Machine-learning estimates, not calculations

[ML-predicted r2SCAN+rVV10] Fm-3m NaBr(100) on Fm-3m GeTe(110): separation work = 0.3 J/m2
[ML-predicted r2SCAN+rVV10] Im-3m Ta(100) on Fm-3m Al(111): separation work = 3.9 J/m2
[ML-predicted r2SCAN+rVV10] Co (0001)/BaF₂ (111) (fluorite type) (remark: this method failed a lab check: a work of adhesion's change between two substrates): ideal work of separation (W_sep) = 0.5 J/m2
[ML-predicted r2SCAN+rVV10] R3̄m Bi₄Se₃ (0001)/P6₃/mmc TlInS₂ (101̄0) interface (remark: this method failed a lab check: work of separation): separation work = 0.3 J/m2